Output of a DFT surrogate for materials that may not exist (not calculations).

Formula & Space group & Functional & Total magnetic moment per atom [μB per atom] \\
\hline
La4Ga5Ru4 & P21/m & ML-r2SCAN & 0.000 \\